* trigonal BaPdTeO$_6$ (P312, No. 149): ML-r2SCAN meta-GGA mean electron mass 2.49 electron masses
* ScRh2 (P-3m1): ML-r2SCAN meta-GGA shear modulus 63 GPa
* B-terminated aluminium diboride-structured TiB$_2$(0001) covered by In(101): ML-r2SCAN+rVV10 (remark: this method failed a lab check) work of separation 2.42 J/m²
* cubic Sr$_8$Y$_4$TaNb$_3$O$_{24}$ (Pm$\bar{3}$m, No. 221): ML-HSE06 hybrid DFT predicted band gap 4.26 eV
* In$_x$Ga$_{1-x}$As (x = 0.6875)/In$_x$Ga$_{1-x}$As (x = 0.1875), coherently strained to (001)-oriented GaAs: ML-HSE06 + SOC (remark: this method failed a lab check) electron barrier from the first layer into the second 0.32 eV
* monoclinic MgCu$_5$ (C2/m, No. 12): ML-r2SCAN meta-GGA plasma frequency 8.33 eV
* Na2TlFeO4(2 0 1) slab (P2/m): ML-r2SCAN+U+rVV10 ionization potential 4.78 eV
* rhombohedral BaTiO$_3$(11$\bar{2}$0) with an orthorhombic BiGaO$_3$(001) overlayer: ML-r2SCAN+rVV10 (remark: this method failed a lab check) work of separation 1.65 J/m²
* monoclinic Cr$_{37}$Te$_{18}$F$_{18}$ (C2/m, No. 12), (20$\bar{1}$)-oriented surface: ML-r2SCAN+rVV10 surface energy 0.32 J/m²
* rhombohedral Zn$_{11}$Ga$_4$Cu$_{12}$Ag$_2$ (R$\bar{3}$m, No. 166), (10$\bar{1}$4)-oriented surface: ML-r2SCAN meta-GGA surface energy 1.21 J/m²
* tetragonal DyVO$_4$ (I4$_1$/a, No. 88), nitrogen substituting for oxygen: ML-r2SCAN with HSE06 band edges (remark: further charges may be stable; 4f levels left out) transition level above valence band (0/-1) 2.10 eV
* rhombohedral Zn$_6$Y$_5$N$_9$ (R$\bar{3}$m, No. 166): ML-DFT-LDA shear modulus 91 GPa
* amorphous As$_6$Ga$_{20}$Sb$_{18}$Se$_{56}$: ML-HSE06 hybrid DFT (remark: a learned potential made the glass) predicted gap without tail states 2.11 eV
* orthorhombic Zn$_2$BaO$_3$ (Imm2, No. 44), (100)-oriented surface, from the bulk band edges: ML-r2SCAN meta-GGA ionization potential 4.65 eV
* Ra2Ta4W3S6O12 (P-1): ML-r2SCAN meta-GGA predicted band gap 0.96 eV
* cubic GdAlO$_3$ (Pm$\bar{3}$m, No. 221), (211)-oriented surface: ML-r2SCAN meta-GGA ionization potential 6.65 eV